Estimated by a model fitted to DFT

ML-predicted r2SCAN+rVV10 gives Pm3̄m VIr₃(111) covered by C2/m Nb₂Se(100) a work of interfacial separation of 3.16 J/m2.